Calculated results with some random noise added

## wurtzite GaN, Al_Ga-As_N complex
approximate HSE06 results
binding energy of the neutral pair: -0.86 eV

## bulk 2H-WSe2, single P atom replacing Se directly beside a vacancy left by a missing W atom
approximate HSE06 results
remark: P_Se–v_W(+1) can rearrange into a lower defect; P_Se–v_W can rearrange into a lower defect
reaction energy gain for P_Se(0) + v_W(0) + h⁺ → P_Se–v_W(+1): 0.75 eV

## corundum (Al2O3), N_O substitutional defect in the first coordination shell of Si at a site normally held by Al
approximate HSE06 results
binding energy (positive if they attract) (between neutral defects): 5.96 eV

## SnO in P4/nmm, Cr(i) in charge state +1, tetragonal, unpaired electrons: 3
approximate r2SCAN results
remark: If the spin changes on the way, to 5 unpaired electrons, the barrier in r2SCAN could be as low as 1.24 eV; If the spin changes on the way, to 5 unpaired electrons, the barrier in HSE06 could be as low as 1.06 eV
migration enthalpy (within the (0 0 1) plane): 2 eV

## baddeleyite-type HfO2, single Sc atom replacing Hf directly beside Sr occupying one Hf site
approximate HSE06 results
remark: the host may rearrange around Sc_Hf–Sr_Hf(-1)
(-1/-3) level measured from the valence band maximum: 2.17 eV

## zinc-blende GaAs, Be at a site normally held by Ga as a nearest neighbour of the Cu_Ga substitutional defect
approximate HSE06 results
ε(-1/-2) above the valence band maximum: 0.3 eV

## 4H-SiC in P63mc, Cl on C's site next to vanadium (V, which isn't a vacancy) on Si's site
approximate HSE06 results
(2+/+) level relative to the valence band maximum: 2.15 eV

## bixbyite Sc2O3, nearest-neighbor pair of a Zr atom occupying a Sc site and Zr replacing a Sc atom
approximate HSE06 results
binding energy (positive if they attract) (Zr_Sc(-1) + Zr_Sc(0) → Zr_Sc–Zr_Sc(-1)): 0.36 eV

## TiO2, In_int^+3, rutile
approximate r2SCAN results
remark: In r2SCAN a form with the displaced host atom further from the guest, or the host further rearranged, lies up to 0.5 eV below the lowest compact form
migration energy (in all three dimensions): 0.68 eV

## zinc-blende GaP, Cd_Ga-Cd_Ga complex
approximate HSE06 results
binding energy (positive if they attract) (Fermi level at mid-gap): -0.82 eV

## ZrO2 in P21/c, Ta atom at an interstitial site in the +2 charge state, monoclinic, unpaired electrons: 1
approximate r2SCAN results
migration barrier (along [1 0 1]): 2.47 eV

## wurtzite ZnO in P63mc, complex of gallium on the zinc site and lithium replacing a zinc atom
approximate HSE06 results
remark: Li_Zn probably holds its hole too weakly here
Fermi-level-dependent binding energy at mid-gap: 0.44 eV

## crystalline InGaZnO4, with Ga and Zn ordered in rows, vacant In site in the first coordination shell of a single Sn atom replacing In
approximate HSE06 results
remark: the host may rearrange around Sn_In–v_In(+1); the host may rearrange around v_In(0)
energy released by the reaction Sn_In(+1) + v_In(0) → Sn_In–v_In(+1): 0.16 eV

## β-Ga2O3 in C2/m, Zn replacing a Ga atom paired with Zn replacing a Ga atom
approximate HSE06 results
complex binding energy, Zn_Ga(0) + Zn_Ga(0) → Zn_Ga–Zn_Ga(0): 0.78 eV

## tetragonal SrTiO3, vacancy of O next to interstitial H
approximate HSE06 results
remark: sensitive to the host's soft mode; the perfect host can distort, which the reference lacks; the atom fills the vacancy
charge-conserving binding energy for v_O(+2) + H_i(+1) + 2 e⁻ → v_O–H_i(+1): 2.07 eV

## beta-Si3N4, complex of Hf occupying one Si site and C substituting for Si at nearest-neighbour separation
approximate HSE06 results
binding energy (positive if they attract) (between neutral defects): 1 eV